compound & symmetry & functional & reflectivity at 550 nm [%] \\
\hline
Ca2Pt6P & C2/m & ML-r2SCAN & 57.1 \\